README: all listed values are machine-learned estimates of what the stated method would give and should not be cited as calculations or measurements. Some random noise has been added.

Method: ML-estimated r2SCAN+rVV10; property: interfacial work of separation (both surfaces relaxed, impurity retained by the one that binds it more strongly); structure: CuZn(110) on CoSi$_2$(111) with O at a dose of 2.0e14 cm^-2 between them (remark: this method has passed no lab check, and failed one on pairs that react); value: about 2.5 J/m².
We consider a layer of RuAl(110) on a substrate of YF$_3$(001) with 12.6 O atoms per square nanometre sandwiched between them (remark: not checked against measurements), for which the ML-estimated DFT-r2SCAN work of separation after relaxation is about 0.9 J/m².
[ML-estimated r2SCAN+rVV10] The work of separation (relaxed, with the impurity staying on whichever surface gives the lower energy) for ZnO(10-10) coated with Cu(001), with a sheet density of 5.0e14 B atoms per cm² at the boundary (remark: this method failed a lab check: a work of adhesion's change between two substrates) is 2.3 J/m².
Here the relaxed work of separation for an overlayer of Pd(111) on Pt-ended PtCoO$_2$(0001) with O impurities at 1.0e15 cm⁻² at the buried interface (remark: this method has passed no lab check, and failed one on pairs that react) is given by ML-estimated r2SCAN+rVV10 as 3.2 J/m².
In this work, the separation energy per unit area (after relaxation, impurity kept on the side that minimizes the energy) for the Au(111)/TiO2-ended SrTiO$_3$(001) boundary decorated with 1.2e15 Mg atoms per square centimetre (remark: not checked against measurements) at the ML-estimated DFT-r2SCAN level is 1.1 J/m².
